Br2 Ge1 La2 [P-3m1, no. 164] by ML-r2SCAN+rVV10 -> conduction-band effective mass parallel to the ab plane 0.28 mₑ
Cr1 Cs1 Li1 O4 [P31c, no. 159] by ML-r²SCAN -> conduction-band effective mass parallel to the ab plane 13 mₑ
Ba1 Cs2 Sb2 Yb1 [P-4m2, no. 115] by ML-r2SCAN+rVV10 -> conduction-band effective mass parallel to the ab plane 0.6 mₑ
Bi1 Ca1 Na1 [P-62m, no. 189] by ML-r2SCAN+rVV10 -> conduction-band effective mass parallel to the ab plane 0.12 mₑ
Ba2 Bi2 Se5 [P-3m1, no. 164] by ML-r2SCAN+rVV10 -> conduction-band effective mass parallel to the ab plane 0.17 mₑ
RbSc(SO4)2 [R-3] by ML-r²SCAN -> conduction-band effective mass parallel to the ab plane 6 mₑ
Au1 Rb1 S2 [P4/mbm, no. 127] by ML-r2SCAN+rVV10 -> conduction-band effective mass parallel to the ab plane 2.1 mₑ
La2 Nb2 O15 Sr3 Ti2 [P-3m1, no. 164] by ML-r²SCAN -> conduction-band effective mass parallel to the ab plane 1.1 mₑ
I1 Lu1 O4 Sb2 [P4/mmm, no. 123] by ML-r²SCAN -> conduction-band effective mass parallel to the ab plane 0.19 mₑ
Ag1 C2 O8 V1 [R-3, no. 148] by ML-r2SCAN+U -> conduction-band effective mass parallel to the ab plane 2.1 mₑ
NiHfTeO6 [P321] by ML-r2SCAN+U -> conduction-band effective mass parallel to the ab plane 0.5 mₑ
RbSb(PO4)2 [P-3] by ML-r²SCAN -> conduction-band effective mass parallel to the ab plane 1.1 mₑ
Sr2YMg3InO8 [R3m] by ML-r²SCAN -> conduction-band effective mass parallel to the ab plane 0.4 mₑ
Ba2 Eu1 O8 V2 [I41/a, no. 88] by ML-r²SCAN -> conduction-band effective mass parallel to the ab plane 3 mₑ
F1 Gd1 H2 [R-3m, no. 166] by ML-r2SCAN+rVV10 -> conduction-band effective mass parallel to the ab plane 2.2 mₑ
Rb4SrSi3Se9 [R3] by ML-r2SCAN+rVV10 -> conduction-band effective mass parallel to the ab plane 0.8 mₑ